Surrogate-model predictions

ML-predicted HSE06 predicts that C substituting for Sn in the first coordination shell of Si occupying one O site in rutile SnO2 has a complex binding energy with E_F at the conduction band's bottom of 2.48 eV. ML-estimated HSE06 gives Ge on Si's site next to K on Si's site in beta-Si3N4 a stabilization energy of the pair in Ge_Si(0) + K_Si(-1) → Ge_Si–K_Si(-1) of 0.33 eV. ML-estimated HSE06 predicts that a Be_Al substitution next to Si in place of one N atom in wurtzite AlN has a binding energy of the +4 complex of 4.07 eV. ML-predicted HSE06 predicts that a complex of a Ge_Ce substitution and a Fe_i interstitial in fluorite CeO2 has a pair binding energy at total charge +4 of 1.02 eV. ML-HSE06 predicts that a Mg_La substitution beside a F atom occupying an O site in hexagonal La2O3 has a binding energy (attraction positive) for F_O(+1) + Mg_La(0) → F_O–Mg_La(+1) of 0.27 eV. ML-predicted HSE06 predicts that a complex of iron at an indium site and an Y_Ga substitution in crystalline InGaZnO4, with Ga and Zn ordered in rows has a binding energy (positive if they attract) (Fermi level at mid-gap) of 0.14 eV. ML-predicted HSE06 gives an Ag atom occupying a Hf site paired with a Lu_Hf substitution in polar orthorhombic HfO2 an energy lowering upon pairing, Ag_Hf(+1) + Lu_Hf(0) → Ag_Hf–Lu_Hf(+1) of 0.7 eV. ML-predicted HSE06 gives the Al-on-Si substitution next to the Na_Hf substitutional defect in hafnon (HfSiO4) a E_B (neutral) of 0.69 eV. estimated HSE06 gives the Al_Ge-V_Si pair in zinc-blende SiGe (F-43m) (an ordered alloy) a binding energy with the Fermi level at mid-gap of 0.56 eV. ML-predicted HSE06 predicts that substitutional Se on the Si sublattice next to a Cr interstitial in diamond cubic Si has a pair binding energy for a Fermi level at the valence band's top of -0.34 eV. ML-estimated HSE06 predicts that Ga replacing Al paired with vanadium at an interstitial site in sapphire (Al2O3) has an association energy for Ga_Al^{0} + vanadium_i^{3+} ⇌ (Ga_Al–vanadium_i)^{3+} (energy cost of separating the pair) of 0.16 eV. surrogate HSE06 gives the La_Be-Fe_i complex in wurtzite BeO (P63mc) a binding energy (attraction positive) for La_Be(+1) + Fe_i(0) → La_Be–Fe_i(+1) of 0.54 eV. ML-HSE06 gives a complex of Cl replacing a C atom and a missing C atom in 3C-SiC (F-43m) a binding energy (attraction positive) for Cl_C(+1) + v_C(+1) → Cl_C–v_C(+2) of 1.54 eV. ML-HSE06 gives a complex of a La_Zr substitution and Sc on the Hf site in Hf0.5Zr0.5O2 in hafnia's polar orthorhombic form, with Hf and Zr in alternate (001) planes a complex binding energy with E_F at the conduction band's bottom of -0.1 eV. ML-predicted HSE06 predicts that Zn on In's site next to interstitial Cr in bixbyite In2O3 has a binding energy with the Fermi level at mid-gap of 2.04 eV. estimated HSE06 gives a nearest-neighbor pair of Ge on the B site and C on the N site in BN (F-43m) a binding energy (positive if they attract) (between neutral defects) of 5.95 eV.